Estimated by a model fitted to DFT

The Bi_Ge-N_Ge complex in diamond-cubic Ge (space group Fd-3m) was studied in estimated HSE06, where its binding energy (positive if they attract) (Fermi level at mid-gap) equals 1.31 eV.

Within ML-predicted HSE06, As at a Ga site next to a Zn_Ga substitution in 3C-GaP is found to have an equilibrium binding energy at mid-gap of 0.45 eV.

A nearest-neighbor pair of an extra, interstitial N atom and a Li_i interstitial in monoclinic HfO2 was studied in surrogate HSE06, where its fixed-charge binding energy (q = +3) equals -0.17 eV.

O on Si's site next to Sn on C's site in 3C-SiC was studied in ML-estimated HSE06, where its reaction energy gain for O_Si(+1) + Sn_C(0) → O_Si–Sn_C(+1) equals 2.36 eV.

Within ML-HSE06, a nearest-neighbor pair of hafnium on the gallium site and germanium at a gallium site in wurtzite GaN is found to have a reaction energy gain for Ge_Ga(+1) + Hf_Ga(+1) → Ge_Ga–Hf_Ga(+2) of -0.44 eV.

Within estimated HSE06, the nearest-neighbour configuration of the Si vacancy and interstitial Cu in diamond cubic Si (space group Fd-3m) is found to have a pair binding energy at total charge +1 of 1.22 eV.

The K_i-Li_i complex in monoclinic Ga2O3 was studied in ML-HSE06, where its energy released by the reaction K_i(+1) + Li_i(+1) → K_i–Li_i(+2) equals -0.19 eV.

A single N interstitial immediately neighbouring Be at a site normally held by Al in wurtzite AlN was studied in ML-estimated HSE06, where its stabilization energy of the pair in Be_Al(-1) + N_i(0) → Be_Al–N_i(-1) equals 0.94 eV.

Within ML-estimated HSE06, an interstitial Be atom neighboring an interstitial vanadium atom in alpha-Al2O3 (space group R-3c) is found to have a binding energy Eb for Be(i) (q = 0) + vanadium(i) (q = -1) → (Be(i)-vanadium(i)) (q = -1) (positive means attraction) of 1.32 eV.

Within surrogate HSE06, the 1NN complex of an extra F atom between lattice sites with an interstitial Cu atom in rhombohedral LaAlO3 is found to have a complex binding energy with E_F at the conduction band's bottom of 0.34 eV.

Within ML-HSE06, interstitial C next to interstitial K in rutile TiO2 is found to have a defect-pair binding energy for C_i(-1) + K_i(+1) → C_i–K_i(0) of 0.24 eV.

Within ML-predicted HSE06, Sc replacing a Si atom next to a C atom at an interstitial site in alpha-quartz SiO2 is found to have an energy released by the reaction Sc_Si(-1) + C_i(+1) → Sc_Si–C_i(0) of 1.69 eV.

The Sc_Ge substitutional defect immediately neighbouring the B_Ge substitutional defect in rutile GeO2 (space group P42/mnm) was studied in ML-predicted HSE06, where its complex binding energy, B_Ge(-1) + Sc_Ge(-1) → B_Ge–Sc_Ge(-2) equals -0.09 eV.

The Si monovacancy in the first coordination shell of Sc occupying one Hf site in hafnon, HfSiO4 was studied in ML-predicted HSE06, where its binding energy of the pair in charge state -5 equals -1.26 eV.

The S_O-K_i pair in wurtzite ZnO was studied in ML-predicted HSE06, where its energy released by the reaction S_O(0) + K_i(+1) → S_O–K_i(+1) equals 0.09 eV.

Within ML-estimated HSE06, the As_Hf-C_O complex in HfZrO4 (space group Pc) (an ordered alloy) is found to have a fixed-charge binding energy for As_Hf(-3) + C_O(-2) → As_Hf–C_O(-5) of -0.13 eV.